Machine-learning estimates, not calculations

monoclinic HfTe3(001)/cubic NbN(100) junction; ML-predicted r2SCAN+rVV10; work of separation per unit area 1.09 J/m^2
cubic LaSn3(110)/α-Al(111) junction; ML-predicted r2SCAN+rVV10; work of separation per unit area 1.25 J/m^2
tetragonal CoPt(101)/monoclinic Y2GeO5(110) junction; ML-predicted r2SCAN+rVV10 (remark: this method failed a lab check: work of separation); work of separation per unit area 1.33 J/m^2
P4/mbm Mo3B2(100) on Fm-3m GeTe(111); ML-predicted r2SCAN+rVV10 (remark: this method failed a lab check: work of separation); work of separation per unit area 2.84 J/m^2
cubic ZrRu(100)/hcp Os(0001) junction; ML-predicted r2SCAN+rVV10; work of separation per unit area 4.82 J/m^2
P4/mmm PdHg(101) on Pmc21 ScAlN2(100) [wurtzite (11-20)]; ML-predicted r2SCAN+rVV10 (remark: this method failed a lab check: work of separation); work of separation per unit area 1.32 J/m^2
P42/mnm FeGa3(111) on R-3m Bi2Te3(0001); ML-predicted r2SCAN+rVV10; work of separation per unit area 0.79 J/m^2
monoclinic CuAl(10-1)/tetragonal Hf3Ge(100) junction; ML-predicted r2SCAN+rVV10; work of separation per unit area 3.53 J/m^2